Predictions of a model fitted to DFT for real and hypothetical materials (not first-principles results).

Formula; Functional; Remark; Result
β-(AlxGa1−x)2O3 (x = 0.625)/β-(AlxGa1−x)2O3 (x = 0.75) heterojunction, (001) orientation, at the in-plane lattice constant of β-Ga2O3; an ML model of a dielectric-dependent hybrid + SOC; this method failed a lab check; valence band offset Ev(β-Al1.25Ga0.75O3) − Ev(β-Al1.5Ga0.5O3) 0.09 eV
BaZrO3/LaxBi1−xInO3 (x = 0.5) heterojunction, (001) orientation, at the in-plane lattice constant of Sr0.5Pb0.5Zr0.25Hf0.75O3; an ML model of a dielectric-dependent hybrid + SOC; this method failed a lab check; valence band offset Ev(BaZrO3) − Ev(La0.5Bi0.5InO3) -1.03 eV
NaNbO3/Ba0.5Sr0.5ZrO3 on Ba0.5Pb0.5TiO3(001); an ML model of a dielectric-dependent hybrid + SOC; this method failed a lab check; valence band offset Ev(NaNbO3) − Ev(Ba0.5Sr0.5ZrO3) 0.44 eV
AgTaxNb1−xO3 (x = 0.5)/KTaxSb1−xO3 (x = 0.5) heterojunction, (001) orientation, at the in-plane lattice constant of LSAT; an ML model of a dielectric-dependent hybrid + SOC; this method failed a lab check; valence band offset Ev(AgTa0.5Nb0.5O3) − Ev(KTa0.5Sb0.5O3) 1.54 eV
NaNbO3/NaTa0.25Sb0.75O3 on SrTiO3(001); an ML model of a dielectric-dependent hybrid + SOC; this method failed a lab check; valence band offset Ev(NaNbO3) − Ev(NaTa0.25Sb0.75O3) 0.53 eV
KxAg1−xNbO3 (x = 0.5)/La0.5Y0.5Al0.5Sc0.5O3 heterojunction, (001) orientation, at the in-plane lattice constant of SrSnO3; an ML model of a dielectric-dependent hybrid + SOC; this method failed a lab check; valence band offset Ev(K0.5Ag0.5NbO3) − Ev(La0.5Y0.5Al0.5Sc0.5O3) 0.50 eV
YxBi1−xLuO3 (x = 0.5)/SrZrO3 heterojunction, (001) orientation, at the in-plane lattice constant of SrZrO3; an ML model of a dielectric-dependent hybrid + SOC; this method failed a lab check; valence band offset Ev(Y0.5Bi0.5LuO3) − Ev(SrZrO3) 1.37 eV
PbSnxTi1−xO3 (x = 0.5)/Ba0.5Pb0.5Zr0.75Ge0.25O3 heterojunction, (001) orientation, at the in-plane lattice constant of BiLuO3; an ML model of a dielectric-dependent hybrid + SOC; this method failed a lab check; valence band offset Ev(PbSn0.5Ti0.5O3) − Ev(Ba0.5Pb0.5Zr0.75Ge0.25O3) 0.28 eV
β-(InxGa1−x)2O3 (x = 0.125)/β-(AlxGa1−x)2O3 (x = 0.625) heterojunction, (010) orientation, at the in-plane lattice constant of β-Al0.5In0.5GaO3; an ML model of a dielectric-dependent hybrid + SOC; this method failed a lab check; valence band offset Ev(β-In0.25Ga1.75O3) − Ev(β-Al1.25Ga0.75O3) 0.03 eV
AgTa0.75Nb0.25O3/AgNbO3 on KTa0.75Sb0.25O3(001); an ML model of a dielectric-dependent hybrid + SOC; this method failed a lab check; valence band offset Ev(AgTa0.75Nb0.25O3) − Ev(AgNbO3) -0.19 eV
BaxPb1−xTiO3 (x = 0.5)/KxNa1−xTaO3 (x = 0.5) heterojunction, (001) orientation, at the in-plane lattice constant of BaTiO3; an ML model of a dielectric-dependent hybrid + SOC; this method failed a lab check; valence band offset Ev(Ba0.5Pb0.5TiO3) − Ev(K0.5Na0.5TaO3) 0.95 eV
β-AlInxGa1−xO3 (x = 0.25)/β-Al0.25In0.25Ga1.5O3 heterojunction, (010) orientation, at the in-plane lattice constant of β-Al0.25Ga1.75O3; an ML model of a dielectric-dependent hybrid + SOC; this method failed a lab check; valence band offset Ev(β-AlIn0.25Ga0.75O3) − Ev(β-Al0.25In0.25Ga1.5O3) -0.10 eV